At the ML-r²SCAN+rVV10 with HSE06 band edges level, Cmcm TiSi2(010) on Ibam Ba2ZnAs2(010) (remark: this method failed a lab check) shows an electron barrier of 0.32 eV.
At the ML-r²SCAN+rVV10 with HSE06 band edges level, Pnma Nb2C(011) on P63mc AlN(0001)B, fit 3 (remark: this method failed a lab check) shows an electron barrier of 2.00 eV.
According to ML-r²SCAN+rVV10 with HSE06 band edges, P63/mcm Ti5Si3 (10-10)/R-3m NaInSe2 (01-12) (remark: this method failed a lab check) has an electron barrier of 0.04 eV.
According to ML-r²SCAN+rVV10 with HSE06 band edges, Fm-3m Al (111)/P-4m2 InGaSb2 (100) [zincblende (110)] (remark: this method failed a lab check) has an electron barrier of -0.03 eV.
According to ML-r²SCAN+rVV10 with HSE06 band edges, P63/mmc V2AlC (0001)/Pnma SrCO3 (100) (remark: this method failed a lab check) has an electron barrier of 1.92 eV.
According to ML-r²SCAN+rVV10 with HSE06 band edges, Fm-3m LaTe (100)/P42/mnm MgSb2O6 (100) (remark: this method failed a lab check) has an electron barrier of -0.30 eV.
At the ML-r²SCAN+rVV10 with HSE06 band edges level, C2/m NbAs2 (001)/P-4m2 AlGaAs2 (112) [zincblende (110)] (remark: this method failed a lab check) shows an electron barrier of 1.07 eV.
According to ML-r²SCAN+rVV10 with HSE06 band edges, P-6m2 MoP (10-11)/Pnna GeAsSe (001) (remark: this method failed a lab check) has an electron barrier of 1.12 eV.
According to ML-r²SCAN+rVV10 with HSE06 band edges, Fm-3m Au (111)/Pna21 ZnCl2 (010) (remark: this method failed a lab check) has an electron barrier of 2.62 eV.
According to ML-r²SCAN+rVV10 with HSE06 band edges, Fm-3m TiC (100)/I41/amd BaCu2O2 (100) (remark: this method failed a lab check) has an electron barrier of 1.08 eV.
According to ML-r²SCAN+rVV10 with HSE06 band edges, Im-3m Ta(110) on R-3m KDyS2(0001) (remark: this method failed a lab check; 4f levels left out) has an electron barrier of 2.97 eV.
According to ML-r²SCAN+rVV10 with HSE06 band edges, C2/m Ni3Sn4 (001)/Pn-3m Cu2O (110) (remark: this method failed a lab check) has an electron barrier of 0.88 eV.